ML estimates (not simulated directly).

Task: estimate the ML model of a learned potential result for amorphous Sb89La11 oxide.
Answer: mass density ρ_m 4.6 g/cc

Q: What does an ML model of a learned potential give for glassy Si0.78Mg0.12Al0.1O1.83?
A: The mass density ρ_m is 2.3 g/cc.

Q: What does an ML model of a learned potential give for glassy As19Sb33Se48?
A: The mass density ρ_m is 5.1 g/cc.

Q: What does an ML model of a learned potential give for glassy As43Te57?
A: The mass density ρ_m is 5.4 g/cc.